Estimates from a network trained on simulations for materials that may not exist (not simulated directly).

1. Zn16Hf7NbO32 in C2/m, (10-1) slab: ML-RPBE H adsorption energy (RPBE) -0.20 eV
2. Ba2SnS4 in P21/m, neutral S vacancy, S-rich: ML-r2SCAN ΔEf 1.49 eV
3. Cs3C14 in P-3m1: ML-r2SCAN bulk modulus B0 78 GPa
4. RuTeO4 in Pna21: ML-r2SCANh optical dielectric constant 7.98
5. CaPbZr2O6 in P1: ML-r2SCAN mh 1.84 m₀
6. glassy La0.68Al0.32O1.5: ML-r2SCAN with HSE06's shift (remark: a learned potential made the glass; this method failed a lab check) estimated Tauc gap energy ET 5.31 eV
7. amorphous As13Ge11Se57Te19: ML-r2SCAN+D3 (remark: a learned potential made the glass) estimated electronic gap not counting tail states 1.47 eV
8. P-3m1 CaMg2Bi2(0001)/I-42m Cu2CdGeSe4(001) heterojunction: ML-r2SCAN+rVV10 with HSE06 band edges valence band offset (CaMg2Bi2 relative to Cu2CdGeSe4) 1.27 eV
9. AlGeSe in P2/m, (111) slab: ML-r2SCAN+rVV10 VBM depth below vacuum 5.06 eV
10. CsAcN2H2 in Pccn: ML-r2SCAN estimated energy gap 1.88 eV
11. HfGe/AlGaN2(10-10) stack: ML-r2SCAN with HSE06 band edges (remark: this method failed a lab check) ΦBn 1.47 eV
12. amorphous As63Y37 oxynitride with 6% N: ML-r2SCAN (remark: a learned potential made the glass) energy of formation -2.49 eV per atom
13. Cd2GeSiP4 in I-4, Rb-for-Cd substitution (RbCd): ML-HSE06 (remark: further charges may be stable) charge-state transition level (0/-) referenced to the VBM 0.45 eV
14. Sr6AgIn in I4/mmm: ML-r2SCAN estimated energy gap 0.00 eV
15. YCuOSe in P4/nmm, Mg-for-Cu substitution (MgCu): ML-DD-RSH-CAM (remark: further charges may be stable) charge-state transition level (0/-) referenced to the VBM 2.76 eV
16. iron monotelluride in P4/nmm, (112) slab: ML-r2SCAN E_vac − EF 4.64 eV